Predictions of a model fitted to DFT for known or invented materials (not simulated directly).

amorphous Ta$_{0.53}$Si$_{0.35}$B$_{0.12}$O$_x$N$_y$ (N/(N+O) = 0.16) by ML-r2SCAN+rVV10 (remark: a learned potential made the glass) => dens. 5.60 g/cm^3
amorphous Ge$_{0.69}$Zn$_{0.31}$O$_{1.69}$ by ML-r2SCAN+rVV10 (remark: a learned potential made the glass) => dens. 4.47 g/cm^3
amorphous Ga$_{0.57}$Al$_{0.43}$O$_{1.5}$ by ML-r2SCAN+rVV10 (remark: a learned potential made the glass) => dens. 4.40 g/cm^3
amorphous Nb$_{12}$Si$_{63}$Ta$_{25}$ by ML-r2SCAN (remark: a learned potential made the glass) => dens. 8.23 g/cm^3
amorphous As$_{46}$Ge$_{19}$Se$_{35}$ by ML-r2SCAN+rVV10 (remark: a learned potential made the glass) => dens. 4.57 g/cm^3
amorphous Zn$_{0.6}$Ga$_{0.18}$Bi$_{0.15}$Al$_{0.07}$O$_{1.2}$ by ML-r2SCAN+rVV10 (remark: a learned potential made the glass) => dens. 5.99 g/cm^3
amorphous In$_{0.62}$Zn$_{0.17}$Sn$_{0.15}$Hf$_{0.06}$O$_{1.52}$ by ML-r2SCAN+rVV10 (remark: a learned potential made the glass) => dens. 6.88 g/cm^3
amorphous TaO$_x$N$_y$ (N/(N+O) = 0.42) by ML-r2SCAN+rVV10 (remark: a learned potential made the glass) => dens. 8.82 g/cm^3
amorphous Ge$_{26}$S$_{33}$Si$_{19}$Te$_{22}$ by ML-r2SCAN+rVV10 (remark: a learned potential made the glass) => dens. 3.58 g/cm^3
amorphous B$_{13}$Hf$_{28}$W$_{59}$ by ML-r2SCAN (remark: a learned potential made the glass) => dens. 15.97 g/cm^3
amorphous Sb$_{33}$Se$_{43}$W$_{24}$ by ML-r2SCAN+rVV10 (remark: a learned potential made the glass) => dens. 7.17 g/cm^3
amorphous In$_{13}$S$_{87}$ by ML-r2SCAN+rVV10 (remark: a learned potential made the glass) => dens. 2.70 g/cm^3